Estimates, from a fitted model

# ML-estimated lattice constant c [Å]; ML-estimated melting point [K]; ML-estimated thermal conductivity [W/mK]
La2Zn3Cu9As7 (P-6) 4.56 1307 5.3
As5Dy3Se (P63/mcm) 6.6 1713 4.61
MgLi(ReO4)3 (P63/m) 8.7 903 2.16
CsSi18C14O40 (P-6m2) 8.2 923 6.8
Y0.65Lu0.35MnO3 (P63cm) 12.2 2127 3.77
Cs3Ca6BrO10 (R3m) 13.2 1628 1.42